Machine-learning estimates, not calculations

film of KAlF4(001) [P4/mbm] on MgI2(0001) [P-3m1] by ML-r²SCAN+rVV10 => W_sep 0.1 J m-2